Estimates, from a fitted model

For each compound: ML-estimated refractive index; ML-estimated forbidden gap [electron-volts]; ML-estimated Debye temperature [K]; ML-estimated thermal conductivity k [W/(m K)]; ML-estimated volume per atom [Å³]
Pr$_2$Nb$_6$Pb$_3$O$_{21}$ 2.39 3.20 385 1.14 13.63
Y$_3$Fe$_5$Te$_{12}$ 3.95 0.04 193 1.74 25.8
RbFeSi$_3$O$_8$ 1.60 3.72 416 2.84 14.94
K$_2$AgTiF$_6$ 1.55 3.06 259 1.17 16.04
Ca$_{1.25}$Ba$_{0.75}$MgP$_2$H$_4$O$_{10}$ 1.65 7.42 500 1.77 10.35
K4MgP2 2.40 1.40 228 1.50 35.4
In$_{0.98}$Mg$_{0.01}$Ca$_{0.01}$Si$_{0.3}$C$_{0.7}$O$_3$ (space group R$\bar{3}$c) 1.81 4.31 398 2.51 12.38
Ca$_3$Fe$_2$H$_{12}$O$_{12}$ 1.76 2.99 488 2.81 8.66
NaBBr4 1.72 5.43 128 0.77 29.7
Br$_{0.96}$F$_{0.04}$ (space group Cmce) 2.38 2.03 118 0.72 33.1
Zn0.9Ni0.1O 2.00 3.28 424 12.0 11.74
Fe$_{1.05}$Mn$_{0.01}$Mo$_{0.768}$W$_{0.192}$H$_6$O$_6$ 1.89 2.02 414 2.19 8.67
Rb$_2$CuF$_4$(H$_2$O)$_2$ 1.46 3.55 274 1.12 12.89
Li3TeH8Br6N3 1.83 2.75 181 0.83 17.27
Na$_2$H$_2$SO$_5$ 1.46 7.00 386 1.55 11.37
K$_3$Sr$_6$FeN$_6$ 2.33 0.77 259 1.81 22.9
K$_2$NaCeCl$_6$ 1.53 3.63 211 0.92 30.1
EuSiO3 1.81 2.70 423 4.14 14.25
SrNd2O4 2.04 4.87 380 1.92 15.91
Sr$_2$B$_5$IO$_9$ (space group Pnn2) 1.70 5.33 396 2.24 13.15
Na$_3$MgCu$_2$ClO$_6$ (space group Fd$\bar{3}$) 1.72 2.06 377 1.98 13.13
CdSnN$_2$ (cadmium tin nitride) (space group I$\bar{4}$2d) 2.64 0.75 357 31.9 15.19
V$_3$Li$_4$ZnNO$_{13}$ 1.89 2.83 449 1.81 11.59
CoCrO$_6$Sr$_3$ 2.07 1.54 402 1.57 13.29
CaNiSb$_2$Te$_7$ 3.88 0.40 171 2.27 29.3
Ba$_5$Ga$_2$Si$_2$CN$_4$ 2.77 1.14 265 1.20 21.9
CaZnAsH 3.22 1.66 348 3.09 17.51
CuZn(SiO3)2 (space group C2/c) 1.77 3.32 518 4.00 10.70
PH$_6$BrO$_4$ 1.54 6.11 258 1.13 11.48
Rb$_5$CaPH$_4$O$_8$ 1.56 5.24 265 0.69 15.79
Na$_2$TiSc$_2$CF$_8$ 1.59 2.40 427 1.85 13.19
BeVTi$_{0.95}$Zr$_{0.05}$O$_5$H 2.06 1.89 620 3.83 9.51